A fitted model's guesses for known or invented materials (not first-principles results):

- triclinic C₂₃H₃₄La₃ (space group #1): ML-HSE06 hybrid DFT estimated E_gap 1.87 eV
- BaRhIrP2 (space group P3221): ML-HSE06 hybrid DFT estimated E_gap 0.25 eV
- tetragonal As₃Ca₆O₂ (space group #139): ML-HSE06 hybrid DFT estimated E_gap 0.00 eV
- rhombohedral HNaP (space group #160): ML-HSE06 hybrid DFT estimated E_gap 2.31 eV